These calculated values have been blurred a little, so none is exact.

Here the pairing energy for (C_O-C_O)[+8] from C_O[+4] + C_O[+4] (positive if bound) for C on O's site next to C on O's site in HfZrO4 (Pc, an ordered alloy) (remark: the host may rearrange around C_O–C_O(+8); C_O–C_O(+8) may not be converged; the host may rearrange around C_O(+4); a level of C_O–C_O may be missing) is given by approximate HSE as about -0.52 eV.
The approximate HSE pairing energy for (B_Ga-Ga_As)[0] from B_Ga[0] + Ga_As[0] (positive if bound) for substitutional boron on the gallium site paired with gallium on the arsenic site (B_Ga–Ga_As) in zinc-blende gallium arsenide (F-43m) (remark: B_Ga–Ga_As can rearrange into a lower defect) is 0.5 eV.
The approximate HSE pairing energy for (Mg_Ga-Sc_Ga)[-1] from Mg_Ga[-1] + Sc_Ga[0] (positive if bound) for substitutional magnesium on the gallium site paired with substitutional scandium on the gallium site (Mg_Ga–Sc_Ga) in wurtzite gallium nitride is -0.11 eV.
In the approximate HSE description of an oxygen–zinc divacancy (v_O–v_Zn) in wurtzite zinc oxide, the pairing energy for Fermi energy at the conduction band edge (positive if bound) is 1.11 eV.
Approximate HSE predicts the pairing energy for (Na_Mg-v_O)[0] from Na_Mg[-1] + v_O[+1] (positive if bound) for substitutional sodium on the magnesium site paired with a missing oxygen atom (Na_Mg–v_O) in B1 magnesium oxide to be about 1.06 eV.
Approximate HSE predicts the pairing energy for Fermi energy at the valence band edge (positive if bound) for F on N's site next to Sc on Ga's site in wurtzite GaN (P63mc) to be 0.12 eV.
Here the pairing energy for (In_Ga-Te_As)[+1] from In_Ga[0] + Te_As[+1] (positive if bound) for In on Ga's site next to Te on As's site in zinc-blende GaAs (F-43m) is given by approximate r²SCAN as 0.17 eV.
[approximate r²SCAN] The pairing energy for (Al_C-v_C)[+1] from Al_C[0] + v_C[+1] (positive if bound) for the aluminum–vacancy pair (Al_C–v_C) in carbon (Fd-3m) is about 7.0 eV.
Within approximate HSE, the pairing energy for Fermi energy at mid-gap (positive if bound) for substitutional nitrogen on the oxygen site paired with a hydrogen interstitial defect (N_O–H_i) in alpha-quartz germanium dioxide comes to 2.30 eV.
We consider substitutional strontium on the lanthanum site paired with substitutional strontium on the lanthanum site (Sr_La–Sr_La) in rhombohedral perovskite lanthanum aluminate, for which the approximate HSE pairing energy for (Sr_La-Sr_La)[-2] from Sr_La[-1] + Sr_La[-1] (positive if bound) is about -0.07 eV.
In the case of substitutional boron on the silicon site paired with substitutional germanium on the silicon site (B_Si–Ge_Si) in alpha-quartz silica, the pairing energy for (B_Si-Ge_Si)[-1] from B_Si[-1] + Ge_Si[0] (positive if bound) from approximate HSE is about 0.1 eV.
Approximate r²SCAN pairing energy for (C_Si-v_O)[-3] from C_Si[-2] + v_O[-1] (positive if bound) for substitutional carbon on the silicon site paired with a missing oxygen atom (C_Si–v_O) in alpha-quartz silica (remark: some electrons of C_Si–v_O(-3) may be the host's own; C_Si–v_O(-3) may not be converged; some electrons of C_Si(-2) may be the host's own; the host may rearrange around C_Si(-2)): about 1.49 eV.
For substitutional beryllium on the silicon site paired with substitutional magnesium on the silicon site (Be_Si–Mg_Si) in 4H-silicon carbide, the approximate HSE pairing energy for (Be_Si-Mg_Si)[-3] from Be_Si[-2] + Mg_Si[-1] (positive if bound) is about -0.19 eV.
The approximate PBE0 functional places the pairing energy for (N_O-Sr_Hf)[-3] from N_O[-1] + Sr_Hf[-2] (positive if bound) for substitutional nitrogen on the oxygen site paired with substitutional strontium on the hafnium site (N_O–Sr_Hf) in monoclinic hafnium oxide at -0.5 eV.
Applied to substitutional gallium on the tin site paired with substitutional gallium on the tin site (Ga_Sn–Ga_Sn) in tetragonal rutile tin dioxide, approximate r²SCAN gives the pairing energy for (Ga_Sn-Ga_Sn)[-1] from Ga_Sn[-1] + Ga_Sn[0] (positive if bound) as 0.32 eV.
